compound, space group, system, functional, remark, result
ZrSiSe contact to 1L Bi2Se3, -, -, ML-r2SCAN+rVV10 with HSE06 band edges, this method failed a lab check, n-type SBH -0.42 eV
Nb(110) on top of Li-ended LiAlO2(101) (γ-LiAlO2 type), -, -, ML-r2SCAN+rVV10 with HSE06 band edges, -, n-type SBH 1.65 eV
monoclinic Ag3Mg2SbO6, C2/m, -, ML-DFT-r2SCAN, without LO-TO splitting, ω_max(Γ) 669 cm⁻¹
In3TiOs4, Amm2, -, ML-DFT-r2SCAN, -, shear elastic modulus 80 GPa
triclinic ZnCu2NiW4O16, P-1, -, ML-r2SCAN+U, -, incompressibility 132 GPa
TiN(100) contact to 1L h-BN, -, -, ML-r2SCAN+rVV10, -, energy per unit area to separate the interface into unrelaxed slabs 0.41 J m-2
orthorhombic Mg2OI2, Ibam, -, ML-r2SCAN+rVV10, -, electron effective mass 0.33 m0
A15 wolfram, -, single palladium impurity atom, ML-DFT-r2SCAN, -, dissolution energy from the elemental solute 0.66 eV